Surrogate-model predictions

ML-predicted HSE06 gives the nearest-neighbour pair of substitutional K on the Ga site and the Li_Ga substitutional defect in β-Ga2O3 [C2/m] (remark: shallow levels aren't counted) a charge transition level (-3/-4) below the conduction band minimum of 1.16 eV.